Estimates, from a fitted model

# ML-estimated Debye characteristic temperature [K]; ML-estimated volume per atom V₀ [Å³ per atom]
NiGe$_{3}$Pd = 300 15.7
Cs$_{3}$S$_{4}$ = 145 36
ErRhPb = 210 21
Y$_{3}$Ag$_{2}$Ge$_{7}$ [R$\bar{3}$m, #166] = 297 20
FeRhO = 355 11.7
Ir0.6Fe0.4Si = 378 13.0
Cs$_{2}$Mg$_{5}$Sn$_{3}$ = 214 32
As12NdRu4 = 352 18.1
AsEuTe = 203 29
Zr$_{1.23}$Ni$_{2}$Sn$_{1.77}$ = 343 17.1
YbAs12Os4 = 329 18.1
InTe2Pd = 174 26
Re$_{0.7}$Mo$_{0.3}$ = 357 15.0
K3ScMg3Sb4 = 225 32
CeGeRh$_{2}$ = 239 18.4
Co15Ir2S15 = 395 14.4
V$_{3}$Bi$_{4}$H$_{3}$O$_{12}$ = 319 12.1
SrNi$_{5}$ = 362 14.5
As2TeO2 = 239 18.7
LuGe$_{3}$Pd = 255 18.5
AlHf2N = 420 15.4
Si$_{0.25}$Sn$_{0.75}$P$_{2}$ = 299 21
LaFePO0.93F0.07 = 361 16.8
CeFeSbO = 276 19.2
EuSe3 [P63/mmc] = 189 26
ZrZn$_{12}$ = 348 15.3
Tm$_{3}$Sn$_{4}$Mo$_{4}$ = 272 21
La$_{0.25}$Pr$_{0.75}$Os$_{4}$As$_{12}$ [Im$\bar{3}$, #204] = 343 18.4
Ba$_{0.2}$In$_{0.8}$Te = 157 33
Be$_{3}$SiGe$_{2}$P$_{6}$ = 574 17.1
Hf$_{2}$Pd$_{2}$InSb = 278 20
Mg3Bi1.96Te0.04 = 172 28